Machine-learning estimates, not calculations

When the Si self-interstitial next to a substitutional Ag dopant (Si_i–Ag_Si) in diamond cubic Si is calculated with surrogate HSE06, the binding energy (positive if they attract) (Ag_Si(0) + Si_i(0) → Ag_Si–Si_i(0)) is 3.09 eV.
We ran estimated HSE06 on a K interstitial defect next to a N-for-O substitution (K_i–N_O) in monoclinic HfO2 and found that its binding energy (positive if they attract) (between neutral defects) is 4.36 eV.
We ran ML-HSE06 on a Si-for-Al substitution next to an As-for-Al substitution (Si_Al–As_Al) in theta-Al2O3 and found that its binding energy (positive if they attract) (As_Al(+2) + Si_Al(+1) → As_Al–Si_Al(+3)) is -1.06 eV.
We ran estimated HSE06 on a Co interstitial defect next to a Sc-for-Ga substitution (Co_i–Sc_Ga) in hexagonal GaN and found that its binding energy (positive if they attract) (Sc_Ga(0) + Co_i(+3) → Sc_Ga–Co_i(+3)) is 0.22 eV.
We ran ML-estimated HSE06 on a vacant Ge site next to a N-for-Ge substitution (Va_Ge–N_Ge) in zinc-blende Si0.5Ge0.5 (ordered alloy structure) and found that its binding energy (positive if they attract) (N_Ge(+1) + v_Ge(0) → N_Ge–v_Ge(+1)) is 0.64 eV.
When Mg on Ge's site next to Ti on Ge's site in alpha-quartz GeO2 (P3121) is calculated with estimated HSE06, the binding energy (positive if they attract) (between neutral defects) is 0.7 eV.
When a Fe interstitial defect next to a Sc-for-Zr substitution (Fe_i–Sc_Zr) in monoclinic ZrO2 (P2_1/c, #14) is calculated with estimated HSE06, the binding energy (positive if they attract) (Sc_Zr(0) + Fe_i(+3) → Sc_Zr–Fe_i(+3)) is 0.65 eV.
When a vanadium interstitial defect next to a Ga-for-Mg substitution in MgO (Fm-3m, #225) is calculated with estimated HSE06, the binding energy (positive if they attract) (Ga_Mg(+1) + vanadium_i(+3) → Ga_Mg–vanadium_i(+4)) is -1.04 eV.
When P on O's site next to Sn on Si's site in α-quartz SiO2 (P3221) is calculated with ML-predicted HSE06, the binding energy (positive if they attract) (P_O(-1) + Sn_Si(0) → P_O–Sn_Si(-1)) is 1.36 eV.
We ran surrogate HSE06 on a Cu interstitial defect next to a Be-for-Ga substitution (Cu_i–Be_Ga) in ZB GaAs and found that its binding energy (positive if they attract) (Be_Ga(-1) + Cu_i(+1) → Be_Ga–Cu_i(0)) is 0.53 eV.
When F on O's site next to I on O's site in Si2N2O (Cmc21) is calculated with surrogate HSE06, the binding energy (positive if they attract) (between neutral defects) is 3.22 eV.
We ran estimated HSE06 on a Ta-for-La substitution next to a Se-for-O substitution (Ta_La–Se_O) in rhombohedral LaAlO3 (R-3c, #167) and found that its binding energy (positive if they attract) (Se_O(+4) + Ta_La(+2) → Se_O–Ta_La(+6)) is -0.37 eV.